Within ML-r²SCAN + spin-orbit coupling, Sr2(OH)2BrCl (P3m1) is found to have a conduction-band spin splitting Δc of 0.0 meV.

Rh2MnBi (I4/mmm) was studied in ML-r²SCAN, where its E equals 149 GPa.